A fitted model's guesses for materials that may not exist

Within ML-r2SCAN+rVV10, C14H14CdO4S2 in P21/c is found to have a conduction-band effective mass of 5.3 mₑ.
Within ML-r2SCAN+D3, amorphous Si54Ge6Se35S5 (remark: a learned potential made the glass) is found to have a ΔEf of -0.25 eV/atom.
Bi₂NbO₅ in Immm, no. 71 was studied in ML-r2SCAN, where its shear modulus equals 44.9 GPa.
Ca3Ga4Ag3Pd7 in P4mm was studied in ML-r2SCAN, where its shear modulus equals 28.3 GPa.
double perovskite Ca₂NiWO₆ was studied in ML-r2SCAN+U and HSE06, where its ε_inf equals 4.37.
Within ML-r2SCAN, one hafnium and one magnesium atom with their lattice sites swapped in HfMgSc₄Si₆N₁₄ in C2/c, no. 15 (charge: 0) is found to have an energy required to interchange two atoms on nearby lattice sites of 0.21 eV.
Within ML-HSE06, the (103) surface plane of AuCuAl₂S₄ in I4̄2m, no. 121 (from the bulk band edges) is found to have an IP of 6.03 eV.
the PbZrₓTi₁₋ₓO₃ (x = 0.25)/NaₓAg₁₋ₓTaO₃ (x = 0.5) heterojunction on a (001) PrScO₃ substrate was studied in an ML model of a dielectric-dependent hybrid + SOC (remark: this method failed a lab check), where its valence-band offset (first layer minus the second layer) equals 0.59 eV.
Ba₂PtZn in R3m, no. 160 was studied in ML-r2SCAN, where its plasma frequency ωp equals 2.67 eV.
Within ML-r2SCAN+rVV10 with HSE06 band edges, cubic perovskite KMgH₃ (110) deposited on rhombohedral MgTiO₃ (0001) is found to have a valence-band offset (film minus the substrate) of 1.95 eV.
Within an ML model of the study of a defect (r2SCAN, against HSE06's band edges), N on S's site in ZnBe2S3 in Cc (remark: further charges may be stable) is found to have a defect formation energy for a midgap Fermi level, minimized over the allowed atomic chemical potentials of 1.24 eV.
The (201) surface plane of SrNb₂O₆ (strontium metaniobate) in C2/m, no. 12 (from the bulk band edges) was studied in ML-r2SCAN, where its IP equals 7.81 eV.
the InₓAl₁₋ₓP (x = 0.6875)/MgS₁₋ₓTeₓ (x = 0.375) heterojunction on a (001) In₀.₂₅Ga₀.₇₅As substrate was studied in ML-HSE06 + SOC (remark: this method failed a lab check), where its conduction-band offset (second layer minus the first layer) equals 0.37 eV.
tetragonal CuAlS₂ (110) deposited on cubic ZnFe₂O₄ (110) was studied in ML-r2SCAN+rVV10 with HSE06 band edges, where its valence-band offset (film minus the substrate) equals 1.12 eV.
tetragonal NbP (001) on a rosiaite-type PbSb₂O₆ (112̄0) substrate was studied in ML-r2SCAN+rVV10 with HSE06 band edges (remark: this method failed a lab check), where its Schottky barrier Φn equals 0.66 eV.
Within ML-r2SCAN+rVV10, MgBi₂S₄ in I4̄2m, no. 121 is found to have a ΔHf of -0.69 eV/atom.
Within ML-r2SCAN with HSE06 band edges, Si(Ga) in GaLa₃N₄ in Pmn2₁, no. 31 (remark: further charges may be stable) is found to have a (+/0) donor level above the valence band of 2.01 eV.
Within ML-r2SCAN+rVV10, a La (001)/Si₃N₄ (101̄0) (α-silicon nitride structure) stack (remark: this method failed a lab check) is found to have a work of separation of 3.14 J/m^2.
Within an ML model of a dielectric-dependent hybrid + SOC, La0.5Bi0.5Al0.75Sc0.25O3/NaTa0.5Sb0.5O3 on Ba0.5Pb0.5TiO3(001) (remark: this method failed a lab check) is found to have a conduction-band offset (second layer minus the first layer) of 0.07 eV.
Within ML-r2SCAN+rVV10, CsSbCl₄ in C2/c, no. 15 is found to have an estimated bandgap energy of 3.49 eV.
The (101̄1) surface plane of RbLiLa₂Ti₄GeO₁₄ in P3̄, no. 147 was studied in ML-r2SCAN, where its specific surface energy equals 0.89 J/m^2.
Within ML-r2SCAN, Ca₂Sn (dicalcium stannide) in Fm3̄m, no. 225 is found to have a mh* of 1.89 mₑ.
Zn on Ge's site in Cu2ZnGeTe4 in I-4 was studied in ML-r2SCAN+rVV10 with HSE06 band edges (remark: further charges may be stable), where its acceptor ionization energy (0/−) equals 0.04 eV.
Within ML-r2SCAN, Sc₅Pd₂As in I4/mcm, no. 140 is found to have a plasma frequency ωp of 1.93 eV.